Surrogate-model predictions

| crystal | method | remark | work of separation [J/m²] |
|---|---|---|---|
| Cmcm NiB(111)/P63/mcm Hf5Ge3(0001) | ML-r²SCAN+rVV10 | - | 3.17 |
| Fm-3m Yb(111)/Im-3m W(111) | ML-r²SCAN+rVV10 | - | 2.67 |
| P6/mmm FeSn(20-21)/P63mc ZnO(10-10) | ML-r²SCAN+rVV10 | this method failed a lab check: work of separation | 1.1 |
| R-3m LiPb(10-11) on Fd-3m MgAl2O4(100) | ML-r²SCAN+rVV10 | this method failed a lab check: work of separation | 1.76 |